Approximate values from a learned model for materials that may not exist:

| Formula | Method | Remark | Result |
|---|---|---|---|
| PbTiO3/BiScO3 on NdScO3(001) | an ML model of a dielectric-dependent hybrid + SOC | this method failed a lab check | VBM of PbTiO3 relative to BiScO3 0.29 eV |
| β-Ga2O3/β-Al0.5In0.5GaO3 heterostructure, coherently strained to (001)-oriented β-Al0.25Ga1.75O3 | an ML model of a dielectric-dependent hybrid + SOC | this method failed a lab check | VBM of β-Ga2O3 relative to β-Al0.5In0.5GaO3 -0.26 eV |
| β-(Al0.625Ga0.375)2O3/β-Al0.75In0.25GaO3 heterostructure, coherently strained to (−201)-oriented β-Al1.25In0.25Ga0.5O3 | an ML model of a dielectric-dependent hybrid + SOC | this method failed a lab check | VBM of β-Al1.25Ga0.75O3 relative to β-Al0.75In0.25GaO3 -0.38 eV |
| β-Al0.75In0.25GaO3/β-(Al0.375Ga0.625)2O3 heterostructure, coherently strained to (010)-oriented β-Al2O3 | an ML model of a dielectric-dependent hybrid + SOC | this method failed a lab check | VBM of β-Al0.75In0.25GaO3 relative to β-Al0.75Ga1.25O3 0.07 eV |
| K0.5Na0.5SbO3/PbZr0.25Ti0.75O3 heterostructure, coherently strained to (001)-oriented SrSnO3 | an ML model of a dielectric-dependent hybrid + SOC | this method failed a lab check | VBM of K0.5Na0.5SbO3 relative to PbZr0.25Ti0.75O3 -1.41 eV |
| BaHf0.25Ti0.75O3/Sr0.5Ca0.5Hf0.75Sn0.25O3 heterostructure, coherently strained to (001)-oriented YInO3 | an ML model of a dielectric-dependent hybrid + SOC | this method failed a lab check | VBM of BaHf0.25Ti0.75O3 relative to Sr0.5Ca0.5Hf0.75Sn0.25O3 0.68 eV |
| BaTiO3/PbHfO3 heterostructure, coherently strained to (001)-oriented LaScO3 | an ML model of a dielectric-dependent hybrid + SOC | this method failed a lab check | VBM of BaTiO3 relative to PbHfO3 -0.48 eV |
| β-(Al0.125Ga0.875)2O3/β-Al1.25In0.25Ga0.5O3 heterostructure, coherently strained to (−201)-oriented β-Al0.75Ga1.25O3 | an ML model of a dielectric-dependent hybrid + SOC | this method failed a lab check | VBM of β-Al0.25Ga1.75O3 relative to β-Al1.25In0.25Ga0.5O3 0.05 eV |
| NaTaO3/NaNbO3 heterostructure, coherently strained to (001)-oriented SrTiO3 | an ML model of a dielectric-dependent hybrid + SOC | this method failed a lab check | VBM of NaTaO3 relative to NaNbO3 -0.21 eV |
| PbHf0.25Sn0.75O3/BaTi0.25Ge0.75O3 heterostructure, coherently strained to (001)-oriented PbHf0.25Sn0.75O3 | an ML model of a dielectric-dependent hybrid + SOC | this method failed a lab check | VBM of PbHf0.25Sn0.75O3 relative to BaTi0.25Ge0.75O3 0.41 eV |
| β-Al0.75Ga1.25O3/β-Al0.75In0.25GaO3 on β-AlIn0.5Ga0.5O3(010) | an ML model of a dielectric-dependent hybrid + SOC | this method failed a lab check | VBM of β-Al0.75Ga1.25O3 relative to β-Al0.75In0.25GaO3 0.02 eV |
| SrZr0.5Sn0.5O3/SrTiO3 heterostructure, coherently strained to (001)-oriented K0.5Ag0.5TaO3 | an ML model of a dielectric-dependent hybrid + SOC | this method failed a lab check | VBM of SrZr0.5Sn0.5O3 relative to SrTiO3 -0.99 eV |
| AgNb0.5Sb0.5O3/Sr0.5Pb0.5Hf0.5Ti0.5O3 heterostructure, coherently strained to (001)-oriented PrScO3 | an ML model of a dielectric-dependent hybrid + SOC | this method failed a lab check | VBM of AgNb0.5Sb0.5O3 relative to Sr0.5Pb0.5Hf0.5Ti0.5O3 -0.49 eV |
| β-(In0.125Ga0.875)2O3/β-AlGaO3 heterostructure, coherently strained to (−201)-oriented β-Al2O3 | an ML model of a dielectric-dependent hybrid + SOC | this method failed a lab check | VBM of β-In0.25Ga1.75O3 relative to β-AlGaO3 0.42 eV |
| KTa0.25Nb0.75O3/Ca0.5Pb0.5Zr0.5Sn0.5O3 heterostructure, coherently strained to (001)-oriented NaTaO3 | an ML model of a dielectric-dependent hybrid + SOC | this method failed a lab check | VBM of KTa0.25Nb0.75O3 relative to Ca0.5Pb0.5Zr0.5Sn0.5O3 -1.11 eV |
| Sr0.5Pb0.5ZrO3/BaZr0.5Ti0.5O3 heterostructure, coherently strained to (001)-oriented KTaO3 | an ML model of a dielectric-dependent hybrid + SOC | this method failed a lab check | VBM of Sr0.5Pb0.5ZrO3 relative to BaZr0.5Ti0.5O3 1.07 eV |